Estimated by a model fitted to DFT

{"formula": "Ta(110) on CdF2(110) (fluorite structure)", "xc": "ML-predicted r2SCAN+rVV10", "remark": "this method failed a lab check: a work of adhesion's change between two substrates", "work of separation [J/m²]": 2.7}
{"formula": "I-43m Pd16S7(110) on R-3m KBiS2(10-14)", "xc": "ML-predicted r2SCAN+rVV10", "remark": "this method failed a lab check: work of separation", "work of separation [J/m²]": 1.3}
{"formula": "P213 PtAl(110) on Pnma MoGe2(001)", "xc": "ML-predicted r2SCAN+rVV10", "work of separation [J/m²]": 2.8}
{"formula": "rhombohedral LiCoO2 (0001) covered by cubic Pd (100)", "xc": "ML-predicted r2SCAN+rVV10", "remark": "this method failed a lab check: work of separation", "work of separation [J/m²]": 1.1}